Surrogate-model predictions

[surrogate hybrid DFT (HSE06)] alpha-quartz SiO2 in P3221, C on O's site next to Zn on Si's site (remark: shallow levels aren't counted): E(0/-1) - E_VBM = 4.32 eV